Surrogate-model predictions

When Pt2Si(101) (I4/mmm) grown on PtTe(0001) (R-3m) is calculated with ML-estimated r2SCAN+rVV10, the work of separation (WoS) is 1.85 J/m^2.

When LiTl(100) (Pm-3m) grown on GaAsO4(01-12) (P3_121) is calculated with ML-estimated r2SCAN+rVV10 (remark: this method failed a lab check: work of separation), the work of separation (WoS) is 2.25 J/m^2.

We ran ML-estimated r2SCAN+rVV10 on ErAs(100) (Fm-3m) grown on Hf2Si(211) (I4/mcm) and found that its work of separation (WoS) is 1.99 J/m^2.

When Pm-3n Nb3Pt(100) on Pm-3m Ti3AlC(100) is calculated with ML-estimated r2SCAN+rVV10, the work of separation (WoS) is 4.13 J/m^2.

We ran ML-estimated r2SCAN+rVV10 on TiTe2(0001) (P-3m1) grown on LaZn(110) (Pm-3m) and found that its work of separation (WoS) is 1.39 J/m^2.

We ran ML-estimated r2SCAN+rVV10 on In(101) (I4/mmm) grown on BaBiO3(10-1) (C2/m) (remark: this method failed a lab check: work of separation) and found that its work of separation (WoS) is 1.6 J/m^2.

When Pm-3m TiRu(110) on I222 Ag2BaSnS4(100) is calculated with ML-estimated r2SCAN+rVV10 (remark: this method failed a lab check: work of separation), the work of separation (WoS) is 2.29 J/m^2.

We ran ML-estimated r2SCAN+rVV10 on CaAg(010) (Cmcm) grown on CuAl2(101) (I4/mcm) and found that its work of separation (WoS) is 1.76 J/m^2.